Calculated results with some random noise added

compound; symmetry; system; method; result
alpha-alumina; -; nearest-neighbor Zn_Al–Mg_Al pair; approximate HSE06; trap level Et − Ev (+1/0) 0.39 eV
bixbyite In2O3; Ia-3; Ge on In's site next to Sn on In's site; approximate HSE06; binding energy (Fermi energy at mid-gap, positive means attraction) -0.97 eV